Estimates for ideal, clean interfaces

| Formula | Theory | Remark | Interfacial work of separation [J/m2] |
|---|---|---|---|
| vanadium monoboride (010)/titanium monosilicide (110) interface | ML-r2SCAN+rVV10 | - | 4.01 |
| Pm-3m ZrRh3(100) on Im-3m Na(100) | ML-r2SCAN+rVV10 | - | 1.57 |
| indium(001)/lithium telluride (111) interface | ML-r2SCAN+rVV10 | this method failed a lab check: work of separation | 0.38 |
| P63/mmc Ti3SiC2(0001) on P6/mmm La10Si8O3(10-10) | ML-r2SCAN+rVV10 | - | 2.72 |
| silicon carbide (111)B (F-43m)/AlGaN2(110) [wurtzite (10-10)] interface | ML-r2SCAN+rVV10 | - | 3.11 |
| LiPd(0001)/Ta2Se3(10-1) interface | ML-r2SCAN+rVV10 | - | 1.57 |
| calcium(001) in contact with Si-ended pentamolybdenum trisilicide (110) (W5Si3 type) | ML-r2SCAN+rVV10 | this method has passed no lab check, and failed one on pairs that react | 2.18 |
| silicon(100)/BST50(100) [perovskite (110)] interface | ML-r2SCAN+rVV10 | - | 1.6 |
| copper germanium telluride (121)/yttrium scandate (110) interface | ML-r2SCAN+rVV10 | this method failed a lab check: work of separation | 0.86 |
| dimolybdenum boride (211)/niobium(110) interface | ML-r2SCAN+rVV10 | - | 5.35 |
| lithium(110)/V6Si5(010) interface | ML-r2SCAN+rVV10 | - | 2.08 |
| Cmcm ZrSi2(010) on I4/mcm BaTe2(100) | ML-r2SCAN+rVV10 | this method failed a lab check: work of separation | 1.75 |